{"compound": "amorphous Si79Cu21 oxide", "method": "ML-r²SCAN+rVV10", "remark": "a learned potential made the glass", "formation energy [eV/atom]": -2.73}
{"compound": "In0.5625Ga0.4375P/In0.6875Al0.25Ga0.0625As on AlAs0.5625P0.4375(001)", "method": "ML-HSE06 with spin–orbit coupling", "remark": "this method failed a lab check", "electron barrier from the first layer into the second [eV]": -0.37}
{"compound": "interface between largely disordered Ru3Sr and amorphous HfO2, with 4.5 O/nm² at the interface", "method": "ML-DFT-r2SCAN", "remark": "a learned potential made the glass", "unrelaxed work of separation [J/m²]": 3.15}
{"compound": "Zn0.875Mg0.125Se0.6875Te0.3125/AlAs on GaSb(110)", "method": "ML-HSE06 with spin–orbit coupling", "remark": "this method failed a lab check", "electron barrier from the first layer into the second [eV]": 0.18}
{"compound": "1L-WS2/NbSe2", "method": "ML-r²SCAN+rVV10 with HSE06 band edges", "remark": "this method failed a lab check", "electron barrier [eV]": 1.75}
{"compound": "C14H12O5(011) slab", "space_group": "P-1", "system": "from the bulk band edges", "method": "ML-r²SCAN+rVV10", "ionization energy [eV]": 5.67}
{"compound": "InAs/In0.125Al0.5625Ga0.3125As0.75P0.25 interface (substrate: InP(110))", "method": "ML-HSE06 with spin–orbit coupling", "remark": "this method failed a lab check", "hole barrier from the first layer into the second [eV]": 0.42}
{"compound": "YNi5Zn7(101) slab", "space_group": "Imm2", "method": "ML-DFT-r2SCAN", "work function [eV]": 4.16}
{"compound": "LaZn5/Ge(110) Schottky contact", "method": "ML-r²SCAN with HSE06 band edges", "remark": "this method failed a lab check", "electron barrier [eV]": 0.51}
{"compound": "PtAg2Au5", "space_group": "Pbam", "method": "ML-DFT-r2SCAN", "plasma frequency [eV]": 6.30}
{"compound": "Sr3CaPd8", "space_group": "R3m", "method": "ML-DFT-r2SCAN", "plasma frequency [eV]": 3.09}
{"compound": "SrMnO3(100) (Pm-3m)/MoTe2(0001) (P63/mmc) stack", "method": "ML-r²SCAN+rVV10", "remark": "this method failed a lab check", "work of separation [J/m²]": 0.59}